# A fitted model's guesses for real and hypothetical materials

ML-r2SCAN+rVV10 run on Li2ZnSiTe4 (space group I-42m, no. 121), (101) surface plane finished: ionization potential = 5.16 eV